ruthenium platinum oxide (Ru7PtO16) (Immm, orthorhombic), (010)-oriented surface by ML-DFT (r2SCAN) => workfunction 5.73 eV
barium calcium phosphide (BaCa2P2) (P-3m1, trigonal) by ML-r²SCAN+rVV10 (remark: without LO-TO splitting) => ω_max(Γ) 264 1/cm
AlSb0.0625As0.9375/GaP0.125As0.875 heterojunction grown on GaAs0.125P0.875(001) by ML-HSE06 + SOC (remark: this method failed a lab check) => band offset VBM(AlAs0.9375Sb0.0625) − VBM(GaAs0.875P0.125) -0.34 eV
a-S34Se29As28Ga9 by ML-hybrid DFT (HSE06) (remark: a learned potential made the glass) => predicted E_gap (excl. tail states) 2.20 eV
Y4Br3N2F3 (Cm, monoclinic) by ML-DFT (r2SCAN) => electron effective mass m* 1.28 m0
a-As33Se29Ge16Sb11S11 by ML-r²SCAN+D3 (remark: a learned potential made the glass) => energy of formation (E_form) -0.06 eV/atom
NaLiInBiS4 (P2/c, monoclinic), temperature: 300 by ML-DFT (r2SCAN) => isotope-pure κph at T = 300 K, averaged over directions (BTE, r2SCAN) 1.30 W/mK
scandium oxide (Sc12O23) (Cm, monoclinic) by ML-DD-r²SCANH with spin-orbit coupling => predicted band gap 6.15 eV
amorphous Ge44Te37S19 by an ML model of a learned potential => density ρ 4.76 g/cc
amorphous SiTiAlON (27.5 at.% Si, 5.2 at.% Ti, 4.5 at.% Al, 43.9 at.% O and 18.8 at.% N) by ML-hybrid DFT (HSE06) (remark: a learned potential made the glass) => predicted bandgap with tail states 3.18 eV
holmium aluminum sulfide (Ho3AlS6) (Cmc21, orthorhombic), (110)-oriented surface, from the bulk band edges by ML-hybrid DFT (HSE06) (remark: 4f levels left out) => ionization potential 6.45 eV
Y4Mg3Ru2 (P2/m), (10-1) surface by ML-RPBE => E_ads(S) from RPBE -2.89 eV
tantalum tin carbide (Ta2SnC) (C2/m, monoclinic) by ML-DFT (PBEsol) => modulus of rigidity 84 GPa
Ba2CrS4 (Pnma), interstitial Cr by ML-hybrid DFT (HSE06) (remark: further charges may be stable) => E(+/0) - E_VBM 1.18 eV
molybdenum selenide (MoSe2) (P63/mmc, hexagonal), F dopant on a Se site (F_Se), in the growth limit that most favours this defect by ML-r²SCAN+rVV10 with HSE06 band edges (remark: further charges may be stable) => formation energy with the Fermi level at midgap 1.47 eV
barium aluminum oxide (BaAl2O4) (Pnma, orthorhombic), (001)-oriented surface, from the bulk band edges by ML-hybrid DFT (HSE06) => ionization potential 6.10 eV